According to ML-r2SCAN+rVV10, monoclinic VH10C12BrN4 (#14) has a bulk modulus K of 15.5 GPa.

According to ML-r2SCAN+rVV10, monoclinic Al31NiTe16Se32 (#8) has a bulk modulus K of 27.2 GPa.

At the ML-DFT-r2SCAN level, orthorhombic YAgTeSe (#35) shows a bulk modulus K of 53 GPa.

According to ML-DFT-r2SCAN, monoclinic Rh4ZnSi2 (#12) has a bulk modulus K of 204 GPa.

According to ML-DFT-r2SCAN, Sr3Pt3Si (Cmcm) has a bulk modulus K of 70 GPa.

According to ML-r2SCAN+rVV10, triclinic BiCoO(AsO4) (#2) has a bulk modulus K of 72 GPa.

At the ML-DFT-r2SCAN level, MgRu2O5 (P21/c) shows a bulk modulus K of 193 GPa.

At the ML-DFT-r2SCAN level, hexagonal Zr3TaRe4 (#189) shows a bulk modulus K of 233 GPa.